Estimates, from a fitted model

For each compound: ML-estimated θ_D [K]; ML-estimated formation enthalpy [eV/atom]; ML-estimated melting point [K]; ML-estimated thermal conductivity [W/(m K)]
LaCa2RhO6 431 -2.63 1800 2.4
CsTiSN 258 -1.45 1400 2.5
Mn-Al-Co-Ga compound MnAlCoGa 474 -0.35 1400 18
SrCrFeAs2 252 -0.63 1500 2.7
barium hafnium antimonide Ba$_{3}$HfSb$_{5}$ 192 -0.99 1600 2.9
HfNW 434 -1.09 3000 29
nickel lithium silicide Ni$_{2}$LiSi 455 -0.50 1500 79
osmium tin nitride OsSnN 335 0.05 1500 13
KCrP$_{2}$O$_{7}$ 483 -2.53 1400 3.6
FeAsO 564 -0.98 1400 9
calcium osmium arsenide CaOs$_{4}$As$_{12}$ 350 -0.35 1600 3.6
Lu-Pt compound LuPt$_{2}$ 247 -1.01 2400 11
Gd-Hf-Sn-Pt compound Gd$_{1.7}$Hf$_{0.3}$Sn$_{5}$Pt$_{3}$ (Ibam) 235 -0.82 1600 9
P21/c NaLiZnPO4F 487 -2.56 1200 1.8
dysprosium bismuth fluoride DyBiF 188 -2.38 1400 17
FeMn2P12 695 -0.36 1300 11
cobalt germanide Co$_{3}$Ge 391 -0.13 1400 25
strontium dysprosium oxide Sr$_{2}$Dy$_{2}$O$_{5}$ 381 -3.54 2400 1.9
Zr4Nb2N5 544 -1.68 2800 25
Na5Ca2O6 491 -1.91 1300 4.0
Sm0.92Ni4Sb9.41Sn2.59 258 -0.34 1100 10
sodium copper iridium oxide NaCu$_{3}$Ir$_{4}$O$_{12}$ 400 -0.92 1400 7.6
Tb0.75Ho0.25 171 -0.08 1500 7.8
cobalt nickel zirconium telluride Co$_{0.02}$Ni$_{0.03}$ZrTe$_{3}$ 185 -0.84 1400 6.5